compound & symmetry & theory & hole mass [m_e] \\
\hline
triclinic C$_{16}$H$_{17}$BrO & P-1 & ML-r2SCAN+rVV10 & 9 \\
monoclinic LiCr$_2$RhO$_8$ & C2/m & ML-r2SCAN meta-GGA & 2.6 \\
CsAgCl6 & P-1 & ML-r2SCAN+rVV10 & 3.2 \\
monoclinic CsRbBa$_2$Bi$_2$Cl$_{12}$ & Cm & ML-r2SCAN+rVV10 & 2.6 \\
Fr2K8Co7F30 & C2/m & ML-r2SCAN+U & 31 \\
NbCd2MoO8 & R3m & ML-r2SCAN+U & 5 \\
triclinic C$_{20}$H$_{20}$As$_2$O$_8$V & P-1 & ML-r2SCAN+rVV10 & 24 \\
triclinic C$_9$H$_9$Br$_3$Ti$_2$O$_3$ & P-1 & ML-r2SCAN+rVV10 & 7 \\